Estimates, from a fitted model

For each compound: ML-estimated lattice constant a [angstroms]; ML-estimated thermal conductivity [W/(m K)]; ML-estimated average atomic volume [Å³ per atom]; ML-estimated bulk modulus B [GPa]
Co2Cr0.34Ti0.66Al (space group Pm-3m) is 5.485 20.4 12.3 180
MgAuCd (space group P-62m) is 7.32 74 19.0 75
Ti1.7Co2Sn0.3 (space group Fm-3m) is 6.114 21.0 13.4 170
Ca3ZnRu2O9 (space group P6_3/mmc) is 5.519 2.59 11.8 140
K3NaSn3S8 (space group P4/nbm) is 8.24 0.93 27 19
NaBNi3 (space group P6/mmm) is 5.245 33.4 11.7 130
Ag3Ni (space group Fm-3m) is 4.124 162 15.5 120
TmMn4Ga8 (space group I4/mmm) is 7.97 10.5 15.6 100
Nb2SB0.32C0.68 (space group P63/mmc) is 3.577 15.9 13.9 200
Rb3CdI5 (space group I4/mcm) is 10.93 0.454 44 11
CO2Re (space group R-3m) is 4.008 15.8 13.1 73
Sr7BaIr2O12 (space group R32) is 9.80 1.79 15.1 110
Na3PW12O40 (space group Pn-3m) is 9.17 2.60 13.5 120
TaCoGe (space group P4/nmm) is 5.584 6.2 14.1 210
EuCSb (space group P6_3mc) is 4.454 4.70 24 44
K3TbF6 (space group Fm-3m) is 8.73 2.07 18.9 34
NaAlPd2 (space group Fm-3m) is 6.222 78 15.8 90
Ca2Cd2AgP3 (space group P6_3/mmc) is 4.289 2.12 22 60
Tl10Pb3Cl16 (space group I4/m) is 9.30 0.361 30 20
SmSb12Ru4 (space group Im-3) is 9.23 2.26 23 100
Nd2Si3Pt (space group P6/mmm) is 4.964 13.3 21 110
Sr2Ge2MnBrO7 (space group P4bm) is 8.97 1.68 16.1 75
Mn3SiCo0.5Ir0.5 (space group P2_13) is 6.78 5.8 12.8 140
Nb4Pd0.18Rh0.02SiSb2 (space group I4/mcm) is 10.40 8.1 18.7 140